Machine-learning estimates, not calculations

Pd(110)/K₂MgH₄(001) interface by ML-predicted r2SCAN+rVV10 (remark: this method failed a lab check: work of separation) -> interface separation energy 1.7 J/m2
Fe₄N(110)/InTe(110) interface by ML-predicted r2SCAN+rVV10 -> interface separation energy 1.9 J/m2
PdHg(101)/Lu(0001) interface by ML-predicted r2SCAN+rVV10 -> interface separation energy 3.2 J/m2
Ti₂GaC(0001)/ThTe(111) interface by ML-predicted r2SCAN+rVV10 -> interface separation energy 2.7 J/m2
CoCr₂O₄(100)/LiRhO₂(101̄4) interface by ML-predicted r2SCAN+rVV10 -> interface separation energy 1.7 J/m2
Fd-3m LaRh2(110) on Fm-3m Rh(111) by ML-predicted r2SCAN+rVV10 -> interface separation energy 3.8 J/m2
NbRuSb(110)/InAs(110) interface by ML-predicted r2SCAN+rVV10 -> interface separation energy 2.1 J/m2
OsAl₂(001)/Ag₂SiO₃(001) interface by ML-predicted r2SCAN+rVV10 -> interface separation energy 2.8 J/m2
TaB(111)/BaAl₂Te₄(100) interface by ML-predicted r2SCAN+rVV10 (remark: this method failed a lab check: work of separation) -> interface separation energy 0.9 J/m2
Ag₃Sn(100)/Ho(0001) interface by ML-predicted r2SCAN+rVV10 -> interface separation energy 2.5 J/m2
P-62m SrAs(10-10) on Pnma YCuS2(100) by ML-predicted r2SCAN+rVV10 -> interface separation energy 0.9 J/m2
MgCO₃(101̄4) with a Ni(111) overlayer by ML-predicted r2SCAN+rVV10 (remark: this method failed a lab check: a work of adhesion's change between two substrates) -> work of interfacial separation per unit area 0.7 J/m2
F-43m InAs(110) on I4/mmm La2O2Te(103) by ML-predicted r2SCAN+rVV10 -> interface separation energy 0.6 J/m2
HfSi(210) with a Zr(0001) overlayer by ML-predicted r2SCAN+rVV10 (remark: this method has passed no lab check, and failed one on pairs that react) -> work of interfacial separation per unit area 3.8 J/m2
NdHg(111)/trigonal SiO₂(101̄0) interface by ML-predicted r2SCAN+rVV10 (remark: this method failed a lab check: work of separation) -> interface separation energy 2.9 J/m2
Ni₃N(0001)/hexagonal BN(0001) interface by ML-predicted r2SCAN+rVV10 (remark: this method failed a lab check: work of separation) -> interface separation energy 0.4 J/m2